Predictions of a model fitted to DFT for real and hypothetical materials (not simulated directly):

Formula	Space group	Theory	Result
AgAuIn2S4	I-4, #82	ML-r2SCAN+rVV10	vibrational free energy (50 K) 29.9 meV/atom
SrScY2Bi4	P2/m, #10	ML-r2SCAN+rVV10	interband ε2 (0.5 eV) 17.3
ScRh2Zn3	Cmcm, #63	ML-r2SCAN	cohesive energy 3.76 eV/atom
LaZn2	C2/m	ML-r2SCAN	interband ε2 (0.5 eV) 76